A fitted model's guesses for possibly hypothetical materials (not simulated directly).

Q: What does ML-r2SCAN+rVV10 give for the Cu₃Au(111)/ZrO2-terminated BaZrO₃(001) interface (remark: this method failed a lab check)?
A: The work of interfacial separation per unit area is 1.04 J/m^2.

Q: What does ML-r2SCAN+rVV10 with HSE06 band edges give for rhombohedral Al₂O₃(0001) covered by Ag₂SiO₃(001)?
A: The valence band discontinuity ΔEv (positive if higher in Ag₂SiO₃) is 1.20 eV.

Task: estimate the ML-r2SCAN result for cubic Sr₆ThO₈ (#225).
Answer: estimated band gap Eg 4.07 eV

Task: estimate the ML model of the study of a defect (r2SCAN, against HSE06's band edges) result for a Mg_La center in monoclinic La₂NI₃ (#12) (remark: further charges may be stable).
Answer: defect formation enthalpy at mid-gap EF under the growth conditions most favourable to the defect 1.74 eV

Q: What does ML-r2SCAN give for monoclinic Li₄Sr₂BaSi₂N₆ (#12)?
A: The bulk modulus is 88 GPa.

Q: What does ML-r2SCAN+rVV10 give for tetragonal Sc₅SiS₄ (#87)?
A: The bulk modulus is 101 GPa.

Q: What does ML-r2SCAN give for a neutral V_Tc center in tetragonal CaTc₂As₂ (#139) (Tc-rich growth conditions)?
A: The formation energy E_f is 0.37 eV.

Task: estimate the ML-r2SCAN result for trigonal TlZnGaF₆ (#163).
Answer: total (electronic + ionic) dielectric constant 10.1

Q: What does ML-r2SCAN give for trigonal NaNiHg₂Sb₂Au (#156)?
A: The shear elastic modulus is 14.5 GPa.

Task: estimate the ML-HSE06 result for the (0001) facet of trigonal NiSnUO₆ (#163) (from the bulk band edges).
Answer: IP 8.17 eV

Q: What does ML-r2SCAN give for the (1 0 0) facet of tetragonal Hf₄Ir (#87)?
A: The r2SCAN Ead(OOH) is 1.38 eV.

Task: estimate the ML-HSE06 result for CaHfN2 (P3121).
Answer: estimated band gap Eg 3.00 eV

Task: estimate the ML-r2SCAN result for the (0 1 0) facet of monoclinic BaZrV₂O₈ (#12).
Answer: IP 7.61 eV

Task: estimate the ML-r2SCAN+rVV10 result for the TmMg(100)/InI(001) interface, coincidence cell 2 (remark: this method failed a lab check).
Answer: interface separation energy 1.71 J/m^2

Task: estimate the ML-r2SCAN+rVV10 result for glassy TiO₂-La₂O₃-Ta₂O₅-Ga₂O₃ (25.9 mol% La₂O₃, 12.2 mol% Ta₂O₅ and 5.8 mol% Ga₂O₃, balance TiO₂) (remark: a learned potential made the glass).
Answer: material density 5.81 g/cm3

Q: What does an ML model of a dielectric-dependent hybrid+SOC give for the CaZr₀.₅Sn₀.₅O₃–PbZrO₃ heterointerface grown on BaHf₀.₇₅Sn₀.₂₅O₃(001) (remark: this method failed a lab check)?
A: The conduction band discontinuity ΔEc (positive if higher in PbZrO₃) is -1.37 eV.

Task: estimate the ML-r2SCAN result for a dilute Ru solute in cubic W (#223).
Answer: heat of solution with respect to the pure elemental solute 0.11 eV

Task: estimate the ML-r2SCAN result for amorphous Co73Zr16B11 (remark: a learned potential made the glass).
Answer: material density 8.13 g/cm3

Task: estimate the ML-r2SCAN+U result for orthorhombic CaLa₃Mn₄O₁₂ (#38).
Answer: formation enthalpy -2.91 eV atom⁻¹

Task: estimate the ML-r2SCAN+rVV10 with HSE06 band edges result for Pa-3 PdSb2(110) on Fd-3m C(100), fit 3 (remark: this method failed a lab check).
Answer: Schottky barrier Φn 4.34 eV

Task: estimate the ML-HSE06 result for the (1 1 0) facet of orthorhombic CuPdRhS₄ (#74) (from the bulk band edges).
Answer: IP 5.97 eV

Task: estimate the ML-HSE06 result for monoclinic Zn₃Si₂O₇ (#4).
Answer: high-frequency dielectric constant ε∞ 2.80

Q: What does ML-r2SCAN give for monoclinic TiSi₉C₄₀ (#15) (remark: without LO-TO splitting)?
A: The highest optical phonon frequency at Γ is 1665 cm⁻¹.

Task: estimate the ML-HSE06 result for orthorhombic MnGeC₂ (#33).
Answer: high-frequency dielectric constant ε∞ 10.4

Task: estimate the ML-HSE06 result for tetragonal Cd₂SrZr₂O₇ (#139).
Answer: high-frequency dielectric constant ε∞ 4.19

Q: What does ML-r2SCAN with HSE06's shift give for amorphous Cu40Ge35As25 oxide (remark: a learned potential made the glass; this method failed a lab check)?
A: The estimated optical band gap (Tauc) is 3.89 eV.

Task: estimate the ML-r2SCAN+rVV10 result for the ScN(100)/CaTe(100) interface (remark: this method failed a lab check).
Answer: interface separation energy 0.50 J/m^2

Q: What does ML-r2SCAN give for the (110) surface of ScFeNi2C (P4/mmm)?
A: The WF is 4.10 eV.

Q: What does ML-r2SCAN give for triclinic AgPb₁₅Te₂₄ (#1)?
A: The electrical resistivity at 300 K is 205 uOhm cm.

Q: What does ML-r2SCAN+rVV10 with HSE06 band edges give for I4/mcm W2B(001) on P21/c Bi2O3(10-1) (remark: this method failed a lab check)?
A: The Schottky barrier Φn is 1.11 eV.

Q: What does ML-r2SCAN+rVV10 give for monoclinic CoTa₂O₆ (#11)?
A: The formation enthalpy is -2.74 eV atom⁻¹.

Q: What does ML-HSE06 give for glassy Al₂O₃-La₂O₃-TiO₂-SiO₂ (34.5 mol% La₂O₃, 12.4 mol% TiO₂ and 10.6 mol% SiO₂, balance Al₂O₃) (remark: a learned potential made the glass)?
A: The estimated bandgap energy with band tails included is 5.00 eV.